ML estimates for real and hypothetical materials (not simulated directly)

With ML-r2SCAN+rVV10, we obtain for cubic IrRh₃B (Pm3̄m, No. 221) a modulus of rigidity (G) of 109 GPa.
With ML-HSE06 + spin-orbit coupling, we obtain for Al₀.₂₅Ga₀.₇₅N/Mg₀.₀₆₂₅Cd₀.₁₈₇₅Zn₀.₇₅O on a (0001) Mg₀.₂₅Zn₀.₇₅O substrate (remark: this method failed a lab check) a valence band offset (Al₀.₂₅Ga₀.₇₅N relative to Mg₀.₀₆₂₅Cd₀.₁₈₇₅Zn₀.₇₅O) of -0.19 eV.
Calculations on SrZrO₃/SrSnO₃ on a (001) Sr₀.₅Pb₀.₅ZrO₃ substrate with an ML model of a dielectric-dependent hybrid + spin-orbit coupling (remark: this method failed a lab check) yield a valence band offset (SrZrO₃ relative to SrSnO₃) of 0.06 eV.
With ML-r2SCAN+rVV10, we obtain for hexagonal Y₂GaSe (P6₃/mmc, No. 194) a formation energy from the elements of -1.33 eV atom⁻¹.
With ML-r²SCAN, we obtain for trigonal Cs₃YbV₂O₈ (P3̄m1, No. 164) (remark: without LO-TO splitting) a highest Γ-point phonon frequency of 941 cm-1.
With ML-r²SCAN, we obtain for triclinic RaCa₂RbF₈ (P1̄, No. 2) (remark: without LO-TO splitting) a highest Γ-point phonon frequency of 401 cm-1.
With ML-r²SCAN, we obtain for tetragonal Hf₄Sn₂N (I4/mmm, No. 139) a formation energy from the elements of -0.71 eV atom⁻¹.
Calculations on monoclinic Y₂TiNbN₅ (C2/m, No. 12) with ML-r²SCAN yield an electron band mass of 0.50 m_e.
With ML-r²SCAN, we obtain for monoclinic LaHf₂CuP₄ (P2₁/c, No. 14) an intrinsic resistivity at 300 K of 52 μΩ·cm.
With ML-r²SCAN, we obtain for TiAl2 on InAlAs2(001) an interfacial energy γ of 0.86 J m⁻².
Calculations on a (0001)-oriented rhombohedral CaScHf₂N₄ surface (R3̄m, No. 166) with ML-r²SCAN yield a work function φ of 3.30 eV.
With ML-r²SCAN, we obtain for the (201̄) face of monoclinic Fe₃P (triiron phosphide) (C2/m, No. 12) a work function φ of 4.28 eV.
With ML-HSE06 + spin-orbit coupling, we obtain for AlAs₀.₃₇₅Sb₀.₆₂₅/In₀.₅₆₂₅Al₀.₄₃₇₅As on a (110) GaSb substrate (remark: this method failed a lab check) a valence band offset (AlAs₀.₃₇₅Sb₀.₆₂₅ relative to In₀.₅₆₂₅Al₀.₄₃₇₅As) of 0.20 eV.
With ML-r²SCAN, we obtain for tetragonal Sr₂Pt₃InAl₄ (P4̄m2, No. 115) a modulus of rigidity (G) of 27.0 GPa.
Calculations on germanium-arsenic-sulfur glass (20 at.% Ge, 19 at.% As and 61 at.% S) with ML-r2SCAN+D3 (remark: a learned potential made the glass) yield a ΔE_form of -0.19 eV atom⁻¹.
Calculations on orthorhombic Sr₄ZrPdRh₂O₁₀ (Cmc2₁, No. 36) with ML-HSE yield an estimated electronic band gap of 2.11 eV.